Calculated results with some random noise added

Calculations on a Mg<sub>Hf</sub>-N<sub>O</sub> pair in monoclinic hafnium oxide (P2<sub>1</sub>/c) with approximate DFT-HSE06 yield a pairing energy (energy cost of separating the pair) for neutral pair from neutral constituents of 2.82 eV.